compound, space group, case, method, WF [eV]
Co₄Ir₂Pd₂Sc₃Sn, R3m, (112̄0) facet, ML-r²SCAN+rVV10, 4.21
CaY3Co4C4, P-42m, (110) surface, ML-r2SCAN, 3.22
BaIrGe, P4/nmm, (001) surface, ML-r²SCAN+rVV10, 2.47
BaIn₉Rh₂, P6/mmm, (101̄1) facet, ML-r2SCAN, 3.75
Re₃ZnZr₂, P6₃/mmc, (101̄2) facet, ML-r2SCAN, 3.82
YAl4N4, I4/m, (310) surface, ML-r²SCAN+rVV10, 2.88
Ga₂HMn₆, P4mm, (110) facet, ML-r²SCAN+rVV10, 4.28
PtY, P4/nmm, (001) facet, ML-r2SCAN, 3.56
Ni₉PPa₂, Pmmm, (100) facet, ML-r2SCAN, 4.30
Ir₈Pt₅Zn₃, P4/mmm, (112) facet, ML-r2SCAN, 5.22
Ca₁₁PtZr₁₄, P6/mmm, (112̄0) facet, ML-r2SCAN, 2.80
Ca₂MnZn₃, C2, (101) facet, ML-r2SCAN, 2.97